Properties predicted by machine learning for known or invented materials.

tetragonal La2O2Se2Sr in P-4m2, Br dopant on a Se site (Br_Se)
functional: an ML model of the study of a defect (r2SCAN, against HSE06's band edges)
remark: further charges may be stable
energy of formation of the defect with the Fermi energy at the gap centre, in the growth limit that favours it: -1.1 eV

orthorhombic AsPSiZn in I212121, Ga in an interstitial position (Ga_i)
functional: an ML model of the study of a defect (r2SCAN, against HSE06's band edges)
remark: further charges may be stable
energy of formation of the defect with the Fermi energy at the gap centre, in the growth limit that favours it: 3.3 eV

trigonal InSe3Si in P-31m, N dopant on a Se site (N_Se), in the growth that favours it most
functional: ML-r2SCAN+rVV10 with HSE06 band edges
remark: further charges may be stable
formation energy (E_F = E_g/2): 3.1 eV

orthorhombic Ga2GeO5 in Cmcm, Cl dopant on an O site (Cl_O), in the growth that favours it most
functional: ML-r2SCAN with HSE06 band edges
remark: further charges may be stable
formation energy (E_F = E_g/2): 1.3 eV

Au2(SO3)2(SO4) in Cmc21, N on O's site
functional: an ML model of the study of a defect (r2SCAN+rVV10, against HSE06's band edges)
remark: further charges may be stable
energy of formation of the defect with the Fermi energy at the gap centre, in the growth limit that favours it: 3.3 eV

trigonal Bi3O18Si6Tl in P3, Zn in an interstitial position (Zn_i)
functional: an ML model of the study of a defect (r2SCAN+rVV10, against HSE06's band edges)
remark: further charges may be stable
energy of formation of the defect with the Fermi energy at the gap centre, in the growth limit that favours it: 1.4 eV

monoclinic Ga2Ge2O7 in P21/c, F dopant on an O site (F_O), in the growth that favours it most
functional: ML-r2SCAN with HSE06 band edges
remark: further charges may be stable
formation energy (E_F = E_g/2): -0.2 eV

Al2SnO5 in Cmcm, O vacancy, in the growth that favours it most
functional: ML-r2SCAN with HSE06 band edges
remark: further charges may be stable
formation energy (E_F = E_g/2): 0.8 eV

monoclinic Cu2MgSe2SnTe2 in C2, Zn dopant on a Sn site (Zn_Sn), in the growth that favours it most
functional: ML-r2SCAN+rVV10 with HSE06 band edges
remark: further charges may be stable
formation energy (E_F = E_g/2): 1.2 eV

tetragonal As4BeCdSn2 in I-4, La dopant on an As site (La_As), in the growth that favours it most
functional: ML-r2SCAN+rVV10 with HSE06 band edges
remark: further charges may be stable
formation energy (E_F = E_g/2): 2.8 eV

tetragonal BaLa2O5Zn in I4/mcm, Li in an interstitial position (Li_i), in the growth that favours it most
functional: ML-r2SCAN with HSE06 band edges
remark: further charges may be stable
formation energy (E_F = E_g/2): 1.2 eV

BaGd2O4 in Fd-3m, interstitial Ba, in the growth that favours it most
functional: ML-r2SCAN with HSE06 band edges
remark: further charges may be stable
formation energy (E_F = E_g/2): 0.5 eV

tetragonal AgCu2PS4 in I-42m, missing Cu atom (v_Cu), in the growth that favours it most
functional: ML-r2SCAN with HSE06 band edges
remark: further charges may be stable
formation energy (E_F = E_g/2): -0.6 eV

SrMgP3O2N5 in P21/c, F on O's site, in the growth that favours it most
functional: ML-r2SCAN with HSE06 band edges
remark: further charges may be stable
formation energy (E_F = E_g/2): 1.7 eV

tetragonal AlInP2 in P-4m2, missing In atom (v_In), in the growth that favours it most
functional: ML-r2SCAN+rVV10 with HSE06 band edges
remark: further charges may be stable
formation energy (E_F = E_g/2): 3.4 eV

orthorhombic Cd4STe3 in Pmm2, Y dopant on a Cd site (Y_Cd), in the growth that favours it most
functional: ML-r2SCAN+rVV10 with HSE06 band edges
remark: further charges may be stable
formation energy (E_F = E_g/2): 1.0 eV

tetragonal B24Cd2N in P-4n2, C dopant on a N site (C_N), in the growth that favours it most
functional: ML-r2SCAN with HSE06 band edges
remark: further charges may be stable
formation energy (E_F = E_g/2): 0.2 eV

tetragonal scandium phosphate (ScPO4) in I41/amd, Be in an interstitial position (Be_i)
functional: an ML model of the study of a defect (r2SCAN, against HSE06's band edges)
remark: further charges may be stable
energy of formation of the defect with the Fermi energy at the gap centre, in the growth limit that favours it: 1.6 eV

monoclinic Ca2P2S6 in P21/c, Ge dopant on a S site (Ge_S), in the growth that favours it most
functional: ML-r2SCAN with HSE06 band edges
remark: further charges may be stable
formation energy (E_F = E_g/2): 2.4 eV

cubic magnesium telluride (MgTe) in F-43m, Li dopant on a Mg site (Li_Mg), in the growth that favours it most
functional: ML-r2SCAN+rVV10 with HSE06 band edges
remark: further charges may be stable
formation energy (E_F = E_g/2): 0.2 eV

trigonal Bi2Pd3S6 in P-3m1, S-on-Bi antisite (S_Bi), in the growth that favours it most
functional: ML-r2SCAN with HSE06 band edges
remark: further charges may be stable
formation energy (E_F = E_g/2): 1.4 eV

Cu2ZnSiSe2S2 in C2, Mn on Cu's site
functional: an ML model of the study of a defect (r2SCAN, against HSE06's band edges)
remark: further charges may be stable
energy of formation of the defect with the Fermi energy at the gap centre, in the growth limit that favours it: 0.8 eV

orthorhombic strontium thioaluminate (SrAl2S4) in Fddd, P dopant on a S site (P_S), in the growth that favours it most
functional: ML-r2SCAN with HSE06 band edges
remark: further charges may be stable
formation energy (E_F = E_g/2): 1.2 eV

AgHg2InO4 in Cm, O vacancy, in the growth that favours it most
functional: ML-r2SCAN+rVV10 with HSE06 band edges
remark: further charges may be stable
formation energy (E_F = E_g/2): 0.8 eV

orthorhombic GeO4Ti in Cmmm, Ge self-interstitial (Ge_i), in the growth that favours it most
functional: ML-r2SCAN with HSE06 band edges
remark: further charges may be stable
formation energy (E_F = E_g/2): -1.0 eV

rhombohedral hafnium disulfide (HfS2) in R-3m, Nb dopant on a Hf site (Nb_Hf), in the growth that favours it most
functional: ML-r2SCAN+rVV10 with HSE06 band edges
remark: further charges may be stable
formation energy (E_F = E_g/2): 0.7 eV

grossular garnet Al2Ca3O12Si3, B dopant on a Si site (B_Si), in the growth that favours it most
functional: ML-r2SCAN with HSE06 band edges
remark: further charges may be stable
formation energy (E_F = E_g/2): 0.9 eV

BeSiO3 in C2/c, C on O's site, in the growth that favours it most
functional: ML-r2SCAN with HSE06 band edges
remark: further charges may be stable
formation energy (E_F = E_g/2): 4.6 eV

tetragonal Ga2P4SnZn in I-42m, Zr dopant on a Ga site (Zr_Ga), in the growth that favours it most
functional: ML-r2SCAN with HSE06 band edges
remark: further charges may be stable
formation energy (E_F = E_g/2): 2.2 eV

monoclinic MgO6Sr2Te in C2/m, Li dopant on a Sr site (Li_Sr), in the growth that favours it most
functional: ML-r2SCAN with HSE06 band edges
remark: further charges may be stable
formation energy (E_F = E_g/2): 1.0 eV

orthorhombic magnesium orthosilicate (Mg2SiO4) in Pbam, Sb dopant on a Si site (Sb_Si), in the growth that favours it most
functional: ML-r2SCAN with HSE06 band edges
remark: further charges may be stable
formation energy (E_F = E_g/2): 1.2 eV

GaAs in Pnnm, C on As's site, in the growth that favours it most
functional: ML-r2SCAN with HSE06 band edges
remark: further charges may be stable
formation energy (E_F = E_g/2): 1.5 eV